Neural-network predictions for real and hypothetical materials (not simulated directly):

LaVNi4Mo2O15 (P2/m) was studied in ML-r2SCAN+U, where its Young's modulus equals 136 GPa.
Within ML-r2SCAN+rVV10, ordered HgTe0.8Se0.2 (I-4, No. 82) is found to have a permittivity at 633 nm (ε2) of 11.